Estimated by a model fitted to DFT

estimated r2SCAN+rVV10 predicts that NiAl(111) (Pm3̄m) on Ti₃SiC₂(0001) (P6₃/mmc) has a W_sep of 4.36 J m-2.
estimated r2SCAN+rVV10 gives Nb₂B₃(010) (Cmcm) on Mg₂Ge(110) (Fm3̄m) (remark: this method failed a lab check: work of separation) a W_sep of 2.49 J m-2.
estimated r2SCAN+rVV10 predicts that TbAs(100) (Fm3̄m) on In(101) (I4/mmm) has a W_sep of 0.85 J m-2.
estimated r2SCAN+rVV10 predicts that NbO(110) (Pm3̄m) on CaCl₂(110) (Pnnm) (remark: this method failed a lab check: work of separation) has a W_sep of 0.92 J m-2.
estimated r2SCAN+rVV10 predicts that Ca(001) deposited on ZrO₂(100) (polar orthorhombic hafnia type) (remark: this method failed a lab check: a work of adhesion's change between two substrates) has a W_sep of 1.51 J m-2.
estimated r2SCAN+rVV10 predicts that Tm(101̄1) (P6₃/mmc) on Pt₂Si₃(0001) (P6₃/mmc) has a W_sep of 3.77 J m-2.
estimated r2SCAN+rVV10 predicts that P3121 IrGe4(0001) on P-3m1 BaMg2Sb2(0001) (remark: this method failed a lab check: work of separation) has a W_sep of 1.14 J m-2.
estimated r2SCAN+rVV10 gives BaZrO₃(100) (Pm3̄m) on KSmS₂(101̄4) (R3̄m) a W_sep of 1.37 J m-2.
estimated r2SCAN+rVV10 predicts that Pm-3m Ba3SnO(110) on Fd-3m Bi2Sn2O7(110) (remark: this method failed a lab check: work of separation) has a W_sep of 1.2 J m-2.
estimated r2SCAN+rVV10 predicts that MoGe₂(001) (Pnma) on BaAu₂O₄(100) (I4₁/a) (remark: this method failed a lab check: work of separation) has a W_sep of 3.47 J m-2.
estimated r2SCAN+rVV10 predicts that Cu(110) (Fm3̄m) on NdSe(100) (Fm3̄m) has a W_sep of 1.72 J m-2.
estimated r2SCAN+rVV10 predicts that P6/mmm ZrB2(0001) on Fm-3m ScAs(100) has a W_sep of 2.93 J m-2.
estimated r2SCAN+rVV10 predicts that Y₅Ge₃(101̄0) (P6₃/mcm) on CuAl(112̄) (C2/m) has a W_sep of 2.84 J m-2.
estimated r2SCAN+rVV10 gives MgPd(100) (Pm3̄m) on RbF(100) (Fm3̄m) (remark: this method failed a lab check: work of separation) a W_sep of 0.4 J m-2.
estimated r2SCAN+rVV10 gives Pmmn Cu3Ge(100) on P21/m HfS3(001) (remark: this method failed a lab check: work of separation) a W_sep of 0.46 J m-2.
estimated r2SCAN+rVV10 predicts that LaBi(100) (Fm3̄m) on MgAu(110) (Pm3̄m) has a W_sep of 1.32 J m-2.
estimated r2SCAN+rVV10 gives Ti₃O(0001) (P3̄1c) on TbZn(111) (Pm3̄m) a W_sep of 3.33 J m-2.
estimated r2SCAN+rVV10 gives PdHg(101) (P4/mmm) on Mo₂N(001) (I4₁/amd) a W_sep of 2.54 J m-2.
estimated r2SCAN+rVV10 predicts that Fm-3m NbN(100) on I4/mmm TaNi2(110) has a W_sep of 2.83 J m-2.
estimated r2SCAN+rVV10 gives YSe(100) (Fm3̄m) on InGaAs₂(100) (P4̄m2) [zincblende (110)] (remark: this method failed a lab check: work of separation) a W_sep of 1.12 J m-2.
estimated r2SCAN+rVV10 predicts that CsAu(110) (Pm3̄m) on Pr₂O₂Te(103) (I4/mmm) has a W_sep of 0.53 J m-2.
estimated r2SCAN+rVV10 gives Sr(001) deposited on TiSi₂(001) (C54 type) (remark: this method has passed no lab check, and failed one on pairs that react) a W_sep of 1.44 J m-2.
estimated r2SCAN+rVV10 gives TiN(100) (Fm3̄m) on LaMg(100) (Pm3̄m) a W_sep of 1.43 J m-2.
estimated r2SCAN+rVV10 gives TmAu(111) (Pm3̄m) on YSi(010) (Cmcm) a W_sep of 2.15 J m-2.